Rough figures, taken from calculations and perturbed at random.

Turning to a N substitutional on O in rhombohedral lanthanum aluminate, the approximate PBE0 transition level above valence band (0/-1) amounts to 2.4 eV.
According to approximate r²SCAN, the migration barrier (in all three dimensions) for interstitial H diffusion in tantalum (Ta) (#229, bcc) equals about 0.13 eV.
The transition level below conduction band (+2/0) that approximate HSE06 assigns to the Ge-F pair (Ge_Zr–F_i) in monoclinic zirconia (remark: Ge_Zr–F_i(+2) can rearrange into a lower defect; Ge_Zr–F_i can rearrange into a lower defect; the host may rearrange around Ge_Zr–F_i(+2)) is about 4.71 eV.
Question: For the As-Fe pair (As_N–Fe_Ga) in gallium nitride (GaN), what is the binding energy (positive if they attract) (between neutral defects) in approximate HSE06? Answer: about 0.1 eV.
If you need the binding energy (positive if they attract) (Lu_Hf(0) + Nb_Hf(+1) → Lu_Hf–Nb_Hf(+1)) for the Lu-Nb pair (Lu_Hf–Nb_Hf) in m-hafnium oxide, approximate PBE0 gives -0.18 eV.
Applied to amorphous Sc0.8Dy0.2O0.91N0.39 on GaN (remark: a learned potential made the glass; this method failed a lab check: barrier for electrons; 4f levels left out), approximate r²SCAN with hybrid band edges gives the electron barrier as 0.99 eV.
The entry for the Ge-vacancy pair (Ge_Si–V_Si) in β-silicon nitride (remark: Ge_Si–v_Si can rearrange into a lower defect) records the approximate HSE06 transition level above valence band (0/-1) as 0.8 eV.
In approximate r²SCAN, the upper bound on the migration barrier (in all three dimensions) associated with interstitial S diffusion in hafnium oxide (HfO2) (#29, polar orthorhombic, +2 charge state) is 1.7 eV.
With approximate r²SCAN, the top of the highest hop in which the guest moves for vacancy-mediated vanadium diffusion on the Zr sublattice in zirconium nitride (ZrN) (#225, rock-salt) (remark: The lowest form has the vacancy as far from the guest as the definition allows, so they may repel, and be kept together only by the definition) is 2.95 eV.
For the hole barrier from the first layer into the second of Al0.375Ga0.625As0.1875Sb0.8125/InAs on InAs0.9375P0.0625(001), approximate HSE06 with spin–orbit coupling yields 0.28 eV.
Note on In0.5625Al0.4375P/In0.4375Ga0.5625As0.125P0.875 on GaAs(001): electron barrier from the first layer into the second with approximate HSE06 with spin–orbit coupling is 0.00 eV.
Approximate r²SCAN+rVV10 predicts the unrelaxed work of separation for the NbS2/ML GeSe contact to be 0.30 J/m².
Modelling silicon contacted by amorphous Ti0.50Si0.50 (sample 20) with Al in place of Si at site 2 of plane 5 (4 neighboring Si atoms) with approximate HSE06 with spin–orbit coupling, one finds that the shift of the electron barrier is about 1.21 eV.
